# Machine-learning estimates for materials that may not exist (not simulated directly)

[ML-DFT-r2SCAN] Mn18Al3Zn4Ga3Ni2 (space group P212121): E_form = -0.16 eV/atom
[ML-DFT-r2SCAN] amorphous ZrBP (atomic ratio Zr:B:P = 84:9:7) (remark: a learned potential made the glass): energy of formation ΔEf = -0.19 eV/atom